Machine-learning estimates, not calculations

crystal; functional; remark; interfacial work of separation [J m-2]
Pm-3m Ni3Si(100) on F-43m BAs(100); estimated r²SCAN+rVV10; this method failed a lab check: work of separation; 4.03